Estimates for ideal, clean interfaces

- ZnSe(111)B (F-43m)/GaAs(111)B (F-43m): surrogate r²SCAN+rVV10 ideal work of separation 1.06 J/m²